Approximate values: calculated results with some random noise added.

The approximate r²SCAN prediction for the migration barrier ΔEm in all three dimensions (upper limit) of K diffusing interstitially in rutile GeO2 (P42/mnm, charge state +1) is 2.24 eV.
At the approximate r²SCAN level, the migration barrier ΔEm in all three dimensions (upper limit) for Ta diffusing interstitially in zircon-type HfSiO4 (I41/amd, charge state +5) is 1.7 eV.
For S diffusing interstitially in orthorhombic YF3 (Pnma, charge state -2), the migration barrier ΔEm in all three dimensions (upper limit) at the approximate r²SCAN level of theory is about 0.99 eV.
Using approximate r²SCAN, we find that the migration barrier ΔEm in all three dimensions (upper limit) for H diffusing interstitially in β-Si3N4 (P63/m, charge state +1) is 2.18 eV.
According to approximate r²SCAN, the migration barrier ΔEm in all three dimensions (upper limit) for Sn diffusing interstitially in GaN (charge state +4) (remark: In r2SCAN a form with the displaced host atom further from the guest, or the host further rearranged, lies up to 0.5 eV below the lowest compact form) equals about 2.83 eV.
Next is H diffusing interstitially in orthorhombic Si2N2O (Cmc21, charge state +1), where approximate r²SCAN puts the migration barrier ΔEm in all three dimensions (upper limit) at 2.3 eV.
Approximate r²SCAN puts the migration barrier ΔEm in all three dimensions (upper limit) for Mo diffusing interstitially in zircon-type HfSiO4 (I41/amd, charge state +2, unpaired electrons: 2) at about 3.41 eV.
We report the approximate r²SCAN migration barrier ΔEm in all three dimensions (upper limit) for vacancy-mediated C diffusion on the O sublattice in zircon-type HfSiO4 (I41/amd, charge state -2) (remark: At the highest saddle the closed shell isn't the lowest electronic state) as about 3.9 eV.
The approximate r²SCAN prediction for the migration barrier ΔEm in all three dimensions (upper limit) of vacancy-mediated As diffusion on the Si sublattice in 4H-SiC (P63mc, charge state -2, unpaired electrons: 1) is 3.65 eV.
Question: For B migration by the interstitial mechanism in LiTaO3 (R3c, rhombohedral, charge +3), what is the migration barrier ΔEm in all three dimensions (upper limit) in approximate r²SCAN? Answer: 1.73 eV.
The approximate r²SCAN result for the migration barrier ΔEm in all three dimensions (upper limit) of Ca diffusing interstitially in AlN (charge state +2) is about 2.6 eV.
